A fitted model's guesses (not calculations).

* ordered Cs1.5Rb1.5Bi in P3m1, V_Cs: ML-r²SCAN+rVV10 with HSE06 band edges (remark: further charges may be stable) E(−/0) - E_VBM 0.23 eV
* InSb(SeO4)2 in P-3: ML-r²SCAN conduction-band effective mass 0.86 mₑ